Estimated by a model fitted to DFT

We ran ML-estimated r2SCAN+rVV10 on P-6m2 MoP(10-11) on Fm-3m HfO2(110) (remark: this method failed a lab check: work of separation) and found that its interfacial work of separation is 1.74 J/m².
When tetragonal SnF4 (001) covered by cubic LaSn3 (100) is calculated with ML-estimated r2SCAN+rVV10 (remark: this method failed a lab check: work of separation), the interfacial work of separation is 2.82 J/m².
We ran ML-estimated r2SCAN+rVV10 on La (111) on top of Ta2B (101) (CuAl2 structure) (remark: this method has passed no lab check, and failed one on pairs that react) and found that its interfacial work of separation is 3.1 J/m².
We ran ML-estimated r2SCAN+rVV10 on orthorhombic BaPdS2 (010) covered by tetragonal BaWO4 (101) and found that its interfacial work of separation is 0.93 J/m².
When P63/mmc Zr(10-11) on R-3m PtCoO2(0001) is calculated with ML-estimated r2SCAN+rVV10, the interfacial work of separation is 6.91 J/m².
We ran ML-estimated r2SCAN+rVV10 on F-43m ZnS(110) on Pnma NaMgF3(010) and found that its interfacial work of separation is 0.59 J/m².
We ran ML-estimated r2SCAN+rVV10 on Ti(0001) on CeO2(110) (fluorite structure) (remark: this method failed a lab check: a work of adhesion's change between two substrates) and found that its interfacial work of separation is 3.68 J/m².
When Fm-3m ScSe(100) on Ima2 Ba2In2O5(100) is calculated with ML-estimated r2SCAN+rVV10 (remark: this method failed a lab check: work of separation), the interfacial work of separation is 2.14 J/m².
We ran ML-estimated r2SCAN+rVV10 on pyrite-type PdSb2 (100) covered by α-V3S (100) and found that its interfacial work of separation is 2.26 J/m².
When cubic V3Ge (110) covered by hexagonal TaSi2 (10-10) is calculated with ML-estimated r2SCAN+rVV10, the interfacial work of separation is 5.74 J/m².
When P4/mmm TiAl(001) on P63/mcm Nb5N6(10-10) is calculated with ML-estimated r2SCAN+rVV10, the interfacial work of separation is 4.68 J/m².
When rhombohedral In6WO12 (12-3-1) covered by hexagonal GaS (0001) is calculated with ML-estimated r2SCAN+rVV10, the interfacial work of separation is 0.36 J/m².
We ran ML-estimated r2SCAN+rVV10 on P-6m2 WC(10-10) on P21/c NdS2(100) (remark: this method failed a lab check: work of separation) and found that its interfacial work of separation is 1.62 J/m².
We ran ML-estimated r2SCAN+rVV10 on P63/mmc Pt2Si3(10-10) on Ibam SiSe2(110) (remark: this method failed a lab check: work of separation) and found that its interfacial work of separation is 0.3 J/m².
When P21/c ZnAs2(100) on I4mm BaSrTi2O6(110) [perovskite (100)] is calculated with ML-estimated r2SCAN+rVV10, the interfacial work of separation is 0.6 J/m².
When Ca (111) on top of AlPO4 (10−12) (berlinite structure) is calculated with ML-estimated r2SCAN+rVV10 (remark: this method failed a lab check: a work of adhesion's change between two substrates), the interfacial work of separation is 1.66 J/m².
When Pnma Ca2Ge(001) on P-421m BaSe3(001) is calculated with ML-estimated r2SCAN+rVV10, the interfacial work of separation is 1.89 J/m².
When hexagonal Ti3Se4 (10-10) covered by monoclinic Pt3Si (110) is calculated with ML-estimated r2SCAN+rVV10, the interfacial work of separation is 2.01 J/m².
We ran ML-estimated r2SCAN+rVV10 on cubic Ir (100) covered by tetragonal Y2BiO2 (001) and found that its interfacial work of separation is 4.16 J/m².
When cubic NdSe (100) covered by orthorhombic ScGe (111) is calculated with ML-estimated r2SCAN+rVV10, the interfacial work of separation is 1.28 J/m².
When orthorhombic CrB (010) covered by D03-ordered Fe3Al (111) is calculated with ML-estimated r2SCAN+rVV10, the interfacial work of separation is 5.66 J/m².
We ran ML-estimated r2SCAN+rVV10 on Sc (0001) on top of TiO2 (101) (anatase structure) (remark: this method failed a lab check: a work of adhesion's change between two substrates) and found that its interfacial work of separation is 2.86 J/m².
When rutile-type IrO2 (110) covered by orthorhombic Fe3Al2Si4 (021) is calculated with ML-estimated r2SCAN+rVV10, the interfacial work of separation is 3.51 J/m².
We ran ML-estimated r2SCAN+rVV10 on Fm-3m KI(110) on F-43m TiPtGe(110) and found that its interfacial work of separation is 0.77 J/m².
We ran ML-estimated r2SCAN+rVV10 on W5Si3-type V5Si3 (100) covered by cubic Mo3Si (100) and found that its interfacial work of separation is 5.34 J/m².
When tetragonal WSi2 (110) covered by trigonal Sb2Te (0001) is calculated with ML-estimated r2SCAN+rVV10, the interfacial work of separation is 1.78 J/m².
When Ta (110) on top of NbO (110) (niobium monoxide structure) is calculated with ML-estimated r2SCAN+rVV10 (remark: this method has passed no lab check, and failed one on pairs that react), the interfacial work of separation is 3.89 J/m².
We ran ML-estimated r2SCAN+rVV10 on cubic HfC (100) covered by α-Co2Si (100) and found that its interfacial work of separation is 4.12 J/m².
We ran ML-estimated r2SCAN+rVV10 on P63/mmc Be(10-11) on Pm-3n Nb3Au(110) and found that its interfacial work of separation is 4.3 J/m².
We ran ML-estimated r2SCAN+rVV10 on trigonal SrSb2O6 (10-11) covered by trigonal CaZn2As2 (0001) and found that its interfacial work of separation is 0.94 J/m².
When trigonal Pr2O3 (0001) covered by cubic Ir (110) is calculated with ML-estimated r2SCAN+rVV10 (remark: this method failed a lab check: work of separation), the interfacial work of separation is 2.08 J/m².
When B1 NaH (100) covered by triclinic HfZrO4 (001) [baddeleyite (001)] is calculated with ML-estimated r2SCAN+rVV10, the interfacial work of separation is 0.88 J/m².